| Formula | Symmetry | System | Method | Remark | Transition level above valence band (0/-1) [eV] |
|---|---|---|---|---|---|
| CaGaF₅ | No. 20 | sulfur-on-fluorine substitution | ML-r2SCAN with HSE06 band edges | further charges may be stable | 4.82 |